Surrogate-model predictions

fcc Ac (111)/hexagonal NbSi2 (10-11) interface
functional: ML-predicted r2SCAN+rVV10
work of separation W_sep: 2.6 J/m^2

hexagonal LaZn5 (0001)/hexagonal Tc (0001) interface
functional: ML-predicted r2SCAN+rVV10
work of separation W_sep: 3.9 J/m^2

tetragonal MoO2 (100)/cubic Li2AgSb (100) interface
functional: ML-predicted r2SCAN+rVV10
remark: this method failed a lab check: work of separation
work of separation W_sep: 1.2 J/m^2

B2 VTc (110)/rhombohedral BiAlO3 (11-20) interface
functional: ML-predicted r2SCAN+rVV10
remark: this method failed a lab check: work of separation
work of separation W_sep: 3.4 J/m^2

perovskite SrBiO3 (010)/tetragonal MnO2 (110) interface
functional: ML-predicted r2SCAN+rVV10
work of separation W_sep: 2.3 J/m^2

fcc Cu (111)/rhombohedral ZnSnF6 (01-12) interface
functional: ML-predicted r2SCAN+rVV10
remark: this method failed a lab check: work of separation
work of separation W_sep: 0.4 J/m^2

tetragonal Cu2CdSnS4 (001)/cubic BaSnO3 (100) interface
functional: ML-predicted r2SCAN+rVV10
work of separation W_sep: 0.8 J/m^2

cubic Nb3Al2C (100)/spinel ZnAl2S4 (100) interface
functional: ML-predicted r2SCAN+rVV10
remark: this method failed a lab check: work of separation
work of separation W_sep: 2.1 J/m^2

tetragonal BaSrTi2O6 (110) [perovskite (100)]/α-Mg3Sb2 (0001) interface
functional: ML-predicted r2SCAN+rVV10
work of separation W_sep: 1.5 J/m^2

orthorhombic Pd3Te2 (110)/trigonal ThCu2P2 (0001) interface
functional: ML-predicted r2SCAN+rVV10
remark: this method failed a lab check: work of separation
work of separation W_sep: 1.4 J/m^2

hexagonal Pd2Si (10-10)/orthorhombic CsS (011) interface
functional: ML-predicted r2SCAN+rVV10
remark: this method failed a lab check: work of separation
work of separation W_sep: 0.6 J/m^2

cubic TaIr3 (111)/InSe (0001) [P6_3/mmc] interface
functional: ML-predicted r2SCAN+rVV10
remark: this method failed a lab check: work of separation
work of separation W_sep: 1 J/m^2

hexagonal NiSb (10-11)/hexagonal WSe2 (0001) interface
functional: ML-predicted r2SCAN+rVV10
remark: this method failed a lab check: work of separation
work of separation W_sep: 0.8 J/m^2

Pnma PdGe(011) on I4/mmm Ba4As2O(110)
functional: ML-predicted r2SCAN+rVV10
remark: this method failed a lab check: work of separation
work of separation W_sep: 1 J/m^2

tetragonal TiAl (101)/β′-TaRu (101) interface
functional: ML-predicted r2SCAN+rVV10
work of separation W_sep: 4.2 J/m^2

F-43m BeS(110) on Fd-3m CoCr2O4(110)
functional: ML-predicted r2SCAN+rVV10
work of separation W_sep: 1.6 J/m^2

hexagonal Ru (0001)/cubic Nb3Pt (111) interface
functional: ML-predicted r2SCAN+rVV10
work of separation W_sep: 5.2 J/m^2

cubic GaAs (110)/tetragonal Tb2O2Te (103) interface
functional: ML-predicted r2SCAN+rVV10
work of separation W_sep: 0.6 J/m^2

Fm-3m CoSi2(110) on P63/mmc NiSb(10-11)
functional: ML-predicted r2SCAN+rVV10
work of separation W_sep: 2.8 J/m^2

hexagonal Ho (0001)/tetragonal Co2B (110) interface
functional: ML-predicted r2SCAN+rVV10
work of separation W_sep: 4.3 J/m^2

TiSi2 (010) [Cmcm]/cubic AlP (110) interface
functional: ML-predicted r2SCAN+rVV10
remark: this method failed a lab check: work of separation
work of separation W_sep: 1.8 J/m^2

I-43m Li3NbO4(110) on I-42d CdSnP2(110)
functional: ML-predicted r2SCAN+rVV10
work of separation W_sep: 0.6 J/m^2

fcc Pd (111)/tetragonal Nb5Se4 (110) interface
functional: ML-predicted r2SCAN+rVV10
work of separation W_sep: 2.5 J/m^2

tetragonal CuBSe2 (110)/rhombohedral Bi2Te2S (0001) interface
functional: ML-predicted r2SCAN+rVV10
work of separation W_sep: 0.3 J/m^2

hexagonal Cr2AlC (0001)/orthorhombic NiSi (001) interface
functional: ML-predicted r2SCAN+rVV10
work of separation W_sep: 4.4 J/m^2

cubic HfC (100)/monoclinic MoO2 (010) interface
functional: ML-predicted r2SCAN+rVV10
work of separation W_sep: 1.3 J/m^2

orthorhombic CrB (111)/cubic TiRu (110) interface
functional: ML-predicted r2SCAN+rVV10
work of separation W_sep: 5 J/m^2

δ-Ni2Si (001)/cubic Rb2TeCl6 (110) interface
functional: ML-predicted r2SCAN+rVV10
remark: this method failed a lab check: work of separation
work of separation W_sep: 0.6 J/m^2

cubic C (111)/tetragonal GeO2 (101) interface
functional: ML-predicted r2SCAN+rVV10
work of separation W_sep: 5.3 J/m^2

hexagonal Nb5N6 (0001)/hexagonal BeO (10-10) interface
functional: ML-predicted r2SCAN+rVV10
remark: this method failed a lab check: work of separation
work of separation W_sep: 1.8 J/m^2

Rh(001) on Ru-ended RuSi(111) (caesium chloride structure)
functional: ML-predicted r2SCAN+rVV10
remark: this method has passed no lab check, and failed one on pairs that react
work of separation W_sep: 4.1 J/m^2

Hf (0001)/GeO2 (110) (rutile structure) interface
functional: ML-predicted r2SCAN+rVV10
remark: this method failed a lab check: a work of adhesion's change between two substrates
work of separation W_sep: 3.2 J/m^2